Estimated by a model fitted to DFT

According to ML-r2SCAN+rVV10, a hcp Er(0001)/body-centered cubic Na(111) stack has a W$_{sep}$ of 1 J m⁻².
At the ML-r2SCAN+rVV10 level, a CsCl-type HoRh(110)/trigonal MgBe$_2$N$_2$(10$\bar{1}$1) stack (remark: this method failed a lab check: work of separation) shows a W$_{sep}$ of 1.33 J m⁻².
At the ML-r2SCAN+rVV10 level, a monoclinic Ta$_2$Se$_3$(10$\bar{1}$)/α-Tl(10$\bar{1}$1) stack shows a W$_{sep}$ of 0.61 J m⁻².
According to ML-r2SCAN+rVV10, an orthorhombic inverse perovskite Sr$_3$SiO(100)/hexagonal Nd$_2$O$_3$(01$\bar{1}$1) stack has a W$_{sep}$ of 0.81 J m⁻².
According to ML-r2SCAN+rVV10, a hexagonal Zr(10$\bar{1}$1)/rhombohedral CaMgC$_2$O$_6$(21$\bar{3}$4) stack (remark: this method failed a lab check: work of separation) has a W$_{sep}$ of 1.23 J m⁻².
At the ML-r2SCAN+rVV10 level, a tetragonal Sn(101)/tetragonal Ba$_2$PbO$_4$(110) stack (remark: this method failed a lab check: work of separation) shows a W$_{sep}$ of 1.22 J m⁻².
According to ML-r2SCAN+rVV10, an orthorhombic MoGe$_2$(001)/cubic CdTe(110) stack (remark: this method failed a lab check: work of separation) has a W$_{sep}$ of 1.53 J m⁻².
At the ML-r2SCAN+rVV10 level, a hexagonal Zr(0001)/orthorhombic AuSn$_4$(010) stack shows a W$_{sep}$ of 2.81 J m⁻².